Predictions of a model fitted to DFT for known or invented materials (not simulated directly)

With ML-r2SCAN, we obtain for RuCsKF6 (space group I-4m2) a VB1–VB2 splitting in the spin channel of the VBM of 0.769 eV.
Calculations on Ba5ZnGeIrO10 (space group C2/c) with ML-r2SCAN yield a VB1–VB2 splitting in the spin channel of the VBM of 0.018 eV.
Calculations on Cu2AlGdO4 (space group P-3m1) with ML-r2SCAN yield a VB1–VB2 splitting in the spin channel of the VBM of 0.000 eV.
Calculations on BaCoRuS6 (space group P2) with ML-r²SCAN+U yield a VB1–VB2 splitting in the spin channel of the VBM of 0.043 eV.
Calculations on ZnCo2Cl6 (space group P-31m) with ML-r²SCAN+U yield a VB1–VB2 splitting in the spin channel of the VBM of 0.002 eV.
With ML-r²SCAN+U, we obtain for Y2SrMnS6 (space group P21/c) a VB1–VB2 splitting in the spin channel of the VBM of 0.006 eV.
Calculations on WCoTlCsO6 (space group P21) with ML-r²SCAN+U yield a VB1–VB2 splitting in the spin channel of the VBM of 0.010 eV.
Calculations on Y2Ni2Ba4O9 (space group Fmmm) with ML-r2SCAN yield a VB1–VB2 splitting in the spin channel of the VBM of 0.026 eV.
With ML-r²SCAN+rVV10, we obtain for Cs4AcPu3S8 (space group R-3m) a VB1–VB2 splitting in the spin channel of the VBM of 0.007 eV.
Calculations on CaGeRuO5 (space group C2/c) with ML-r2SCAN yield a VB1–VB2 splitting in the spin channel of the VBM of 0.017 eV.
With ML-r2SCAN, we obtain for Sc2MnO4 (space group Fd-3m) a VB1–VB2 splitting in the spin channel of the VBM of 0.004 eV.
Calculations on Na2YPuS4 (space group P2/m) with ML-r²SCAN+rVV10 yield a VB1–VB2 splitting in the spin channel of the VBM of 0.166 eV.